Surrogate-model predictions

TiSi2(001) (Fddd) on top of Xe(110) / ML-r2SCAN+rVV10 (remark: this method failed a lab check: work of separation) / work of separation: 0.25 J/m²
Nb3B4(001) on top of Rb2P3(111) / ML-r2SCAN+rVV10 (remark: this method failed a lab check: work of separation) / work of separation: 1.65 J/m²
Fm-3m Co2MnGa(110) on Im-3m Nb(100) / ML-r2SCAN+rVV10 / work of separation: 4.2 J/m²
1T'-MoTe2(001) on top of Ho(10-10) / ML-r2SCAN+rVV10 / work of separation: 1.67 J/m²
Pm(0001) on top of NdGa2(10-11) / ML-r2SCAN+rVV10 / work of separation: 2.35 J/m²
Pd(111)/N-terminated ε-Fe2N-structured Ta2N(−12−11) interface / ML-r2SCAN+rVV10 (remark: this method has passed no lab check, and failed one on pairs that react) / work of separation: 3.92 J/m²
NbRh3(110) on top of Co2B(101) / ML-r2SCAN+rVV10 / work of separation: 4.76 J/m²
BaBiO3(10-1) on top of Mg2Si(110) / ML-r2SCAN+rVV10 / work of separation: 3.03 J/m²
Ca(110) on top of KErTe2(10-14) / ML-r2SCAN+rVV10 (remark: this method failed a lab check: work of separation) / work of separation: 0.94 J/m²
Y2C3(110) on top of AcH2(111) / ML-r2SCAN+rVV10 / work of separation: 1.45 J/m²
YRh2(100) on top of LuRh2(100) / ML-r2SCAN+rVV10 / work of separation: 4.69 J/m²
Pt(110) on top of NiB(010) / ML-r2SCAN+rVV10 / work of separation: 4.32 J/m²